These calculated values have been blurred a little, so none is exact.

Estimated energy of the highest-lying transition state in which the impurity atom moves for Ge migration by the vacancy mechanism in Ta (Im-3m, bcc, on Ta's site, paired with a vacancy of Ta) (approximate r2SCAN): about 0.5 eV.
The approximate r2SCAN functional places the energy of the highest-lying transition state in which the impurity atom moves for P migration by the vacancy mechanism in Si3N4 (P63/m, β-phase, on N's site, paired with a vacancy of N, charge +1) (remark: At the highest saddle the closed shell isn't the lowest electronic state) at 3.09 eV.
When O-vacancy-assisted migration of O-site F in zircon-type hafnium silicate (charge state +1) is treated with approximate HSE06, the energy of the highest-lying transition state in which the impurity atom moves is 3.8 eV.
When Se migration by the vacancy mechanism in GaAs (F-43m, zinc-blende, on As's site, paired with a vacancy of As, charge +2) (remark: The guest and the vacancy have formal charges of one sign, so they may repel, and be kept together only by the definition) is treated with approximate r2SCAN, the energy of the highest-lying transition state in which the impurity atom moves is 2.18 eV.
